Crystal; Symmetry; Method; CBM effective mass [m₀]
LiBiSiO4; P2/c, No. 13; ML-r2SCAN+rVV10; 0.8
Sr9W4O21; R-3c, No. 167; ML-HSE06 with spin-orbit coupling where it matters, over all directions; 3
Tl2SnCl2F2; I4/mmm, No. 139; ML-r2SCAN+U+rVV10; 0.4
LaMoS3; Pnma, No. 62; ML-r2SCAN+rVV10; 0.8
La(BH4)3; Fm-3c, No. 226; ML-r2SCAN; 5
Ni5Pt(PO4)6; Pbam; ML-r2SCAN+U; 8
CrMoF6; Fm-3m, No. 225; ML-r2SCAN+U; 1.5
Rb3ZnH5; I4/mcm, No. 140; ML-r2SCAN; 0.9
Fe2MoRhF12; C2; ML-r2SCAN+U; 9
CdGa4Mo3SeO18; C2/c; ML-r2SCAN+U; 5
CaSi2Bi2Se10; C2/m; ML-r2SCAN+rVV10; 0.6
BaCaTa2O10; Pnma; ML-r2SCAN+U; 2.6